Estimates for ideal, clean interfaces

ML-predicted r²SCAN+rVV10 gives a TbZn (110) (Pm-3m)/Y5Si3 (10-10) (P63/mcm) stack a separation work of 2.35 J/m2.
ML-predicted r²SCAN+rVV10 predicts that a hafnium (10-10) (P63/mmc)/Zr2InN (10-10) (P63/mmc) stack has a separation work of 2.98 J/m2.
ML-predicted r²SCAN+rVV10 predicts that a Nb5N6 (10-12) (P63/mcm)/tantalum nitride (11-20) (P-6m2) stack has a separation work of 2.86 J/m2.
ML-predicted r²SCAN+rVV10 predicts that Fm-3m Pt(110) on P-3m1 Mg3Sb2(0001) (remark: this method failed a lab check: work of separation) has a separation work of 3.33 J/m2.
ML-predicted r²SCAN+rVV10 gives a rhodium (111) (Fm-3m)/iridium monosilicide (010) (Pnma) stack a separation work of 4.37 J/m2.
ML-predicted r²SCAN+rVV10 predicts that a FeCo (110) (Pm-3m)/Sb2Te (0001) (P-3m1) stack has a separation work of 1.7 J/m2.
ML-predicted r²SCAN+rVV10 gives a lutetium monosulfide (100) (Fm-3m)/Co2FeSi (100) (Fm-3m) stack a separation work of 3 J/m2.
ML-predicted r²SCAN+rVV10 predicts that a LaMg3 (110) (Fm-3m)/NiMnSb (111) (F-43m) stack has a separation work of 2.25 J/m2.